| Crystal | Theory | Remark | Result |
|---|---|---|---|
| melt-quenched amorphous Ti/Mg-doped SiO2 (14 cation % Ti and 9 cation % Mg) | ML-r²SCAN | a learned potential made the glass | estimated electronic band gap taking tail states into account 3.21 eV |
| melt-quenched amorphous gallium-antimony-sulfur (14 at.% Ga, 23 at.% Sb and 63 at.% S) | ML-HSE06 | a learned potential made the glass | estimated band gap excluding tail states 2.24 eV |
| melt-quenched amorphous antimony-tellurium-selenium-sulfur (42 at.% Sb, 16 at.% Te, 26 at.% Se and 16 at.% S) | ML-HSE06 | a learned potential made the glass | estimated band gap excluding tail states 1.69 eV |
| amorphous Sb81Al19 oxide | ML-HSE06 | a learned potential made the glass | estimated electronic band gap taking tail states into account 3.57 eV |
| melt-quenched amorphous germanium-arsenic-tellurium (12 at.% Ge, 45 at.% As and 43 at.% Te) | ML-r2SCAN+D3 | a learned potential made the glass | estimated band gap excluding tail states 1.08 eV |
| melt-quenched amorphous Si29.2La7.3O52.1N11.4 | ML-r²SCAN | a learned potential made the glass | estimated electronic band gap taking tail states into account 3.58 eV |
| amorphous Si88Ti12 oxide | ML-r²SCAN | a learned potential made the glass | estimated electronic band gap taking tail states into account 4.03 eV |
| melt-quenched amorphous arsenic-antimony-selenium-sulfur (3 at.% As, 9 at.% Sb, 79 at.% Se and 9 at.% S) | ML-HSE06 | a learned potential made the glass | estimated band gap excluding tail states 1.93 eV |
| melt-quenched amorphous Y19.9Si18.3O52.5N9.3 | ML-r²SCAN | a learned potential made the glass | estimated electronic band gap taking tail states into account 3.82 eV |
| amorphous Ge37As29Sb32Se2 | ML-r2SCAN+D3 | a learned potential made the glass | estimated band gap excluding tail states 1.11 eV |
| amorphous As34Sr30La24Ta12 oxide | ML-r²SCAN | a learned potential made the glass | estimated electronic band gap taking tail states into account 3.87 eV |
| melt-quenched amorphous Ge18.3Ti10.8Sr8.2O55.2N7.5 | ML-HSE06 | a learned potential made the glass | estimated electronic band gap taking tail states into account 3.87 eV |
| melt-quenched amorphous Si-Al-Ti-O (cation ratio Si:Al:Ti = 75:15:10) | ML-HSE06 | a learned potential made the glass | estimated electronic band gap taking tail states into account 4.73 eV |
| melt-quenched amorphous Sr26.5Si10Ta7O41.8N14.7 | ML-r²SCAN | a learned potential made the glass | estimated electronic band gap taking tail states into account 2.81 eV |
| amorphous La50Si41Ti9 oxide | ML-HSE06 | a learned potential made the glass | estimated electronic band gap taking tail states into account 5.11 eV |
| melt-quenched amorphous Ba-Si-Al-O (cation ratio Ba:Si:Al = 51:38:11) | ML-r²SCAN | a learned potential made the glass | estimated electronic band gap taking tail states into account 3.99 eV |
| melt-quenched amorphous Si24.7Sc11.6O57.3N6.4 | ML-HSE06 | a learned potential made the glass | estimated electronic band gap taking tail states into account 4.79 eV |
| melt-quenched amorphous gallium-silicon-tellurium-selenium (19 at.% Ga, 1 at.% Si, 7 at.% Te and 73 at.% Se) | ML-r2SCAN+D3 | a learned potential made the glass | estimated band gap excluding tail states 1.21 eV |
| melt-quenched amorphous Ta-doped Al2O3 (5 cation % Ta) | ML-HSE06 | a learned potential made the glass | estimated electronic band gap taking tail states into account 5.26 eV |
| amorphous Si44Al43Pb13 oxide | ML-HSE06 | a learned potential made the glass | estimated electronic band gap taking tail states into account 4.79 eV |
| amorphous As34Si34Te32 | ML-HSE06 | a learned potential made the glass | estimated band gap excluding tail states 1.67 eV |
| melt-quenched amorphous germanium-silicon-arsenic-selenium (27 at.% Ge, 9 at.% Si, 29 at.% As and 35 at.% Se) | ML-r2SCAN+D3 | a learned potential made the glass | estimated band gap excluding tail states 1.42 eV |
| melt-quenched amorphous gallium-germanium-silicon-selenium (9 at.% Ga, 23 at.% Ge, 32 at.% Si and 36 at.% Se) | ML-r2SCAN+D3 | a learned potential made the glass | estimated band gap excluding tail states 1.54 eV |
| melt-quenched amorphous Si-Sr-Ti-O (cation ratio Si:Sr:Ti = 60:23:17) | ML-r²SCAN | a learned potential made the glass | estimated electronic band gap taking tail states into account 3.34 eV |